{"formula": "Ca2Au3", "sg": "Cmce", "case": "(011) surface", "xc": "ML-r2SCAN", "WF [eV]": 3.28}
{"formula": "orthorhombic Sc3ZnTi3", "sg": "No. 63", "xc": "ML-r2SCAN", "room-temperature resistivity [μΩ·cm]": 167}
{"formula": "orthorhombic Y6Zn2InPt9", "sg": "No. 35", "xc": "ML-r2SCAN", "ħω_p [eV]": 3.42}
{"formula": "trigonal AlHfSbO6", "sg": "No. 163", "xc": "ML-r2SCAN+U", "E_form [eV atom⁻¹]": -2.82}
{"formula": "Sc5Ga2Sn", "sg": "I4/mcm", "case": "Ga and Sc on each other's sites, charge: 0", "xc": "ML-r2SCAN", "site-exchange energy for two neighboring atoms [eV]": 2.32}
{"formula": "non-crystalline Zn29.2Sn11.3Al3.1O56.4", "xc": "ML-r2SCAN", "remark": "a learned potential made the glass", "static relative permittivity ε_r": 13.6}
{"formula": "non-crystalline Si23.3Al8.5Y3.5O64.7", "xc": "ML-r2SCAN", "remark": "a learned potential made the glass", "static relative permittivity ε_r": 5.65}
{"formula": "trigonal PdW18S35", "sg": "No. 156", "case": "neutral sulfur vacancy (VS), sulfur chemical potential at its upper limit", "xc": "ML-r2SCAN", "E_form [eV]": 2.51}
{"formula": "orthorhombic Li3BaMg", "sg": "No. 63", "xc": "ML-r2SCAN+rVV10", "bulk elastic modulus [GPa]": 14.5}
{"formula": "trigonal Mg2Si3MoF7", "sg": "No. 162", "xc": "ML-r2SCAN", "bulk elastic modulus [GPa]": 55}
{"formula": "orthorhombic FrCuZrSe3", "sg": "No. 63", "xc": "ML-r2SCAN+rVV10", "G-modulus [GPa]": 25.7}
{"formula": "a-TiTa (atomic ratio Ti:Ta = 86:14)", "xc": "ML-r2SCAN with HSE06's shift", "remark": "a learned potential made the glass; this method failed a lab check", "estimated Tauc optical gap [eV]": 2.83}
{"formula": "orthorhombic ordered W0.5Mo0.5O3", "sg": "No. 38", "case": "samarium atom occupying a tungsten lattice site (SmW)", "xc": "ML-r2SCAN with HSE06 band edges", "remark": "further charges may be stable; 4f levels left out", "donor level (+/0) above E_v [eV]": 0.50}
{"formula": "tetragonal TaRu(101) contact to trigonal BaMg2P2(0001)", "xc": "ML-r2SCAN+rVV10 with HSE06 band edges", "remark": "this method failed a lab check", "Schottky barrier to the conduction band [eV]": 0.14}
{"formula": "orthorhombic Tm(SeO3)Cl", "sg": "No. 62", "case": "at T = 300 K", "xc": "ML-r2SCAN", "lattice contribution to thermal conductivity in the isotopically pure limit [W/m·K]": 2.41}
{"formula": "Mg5CoO6", "sg": "C2/m", "xc": "ML-r2SCAN", "estimated band gap [eV]": 1.64}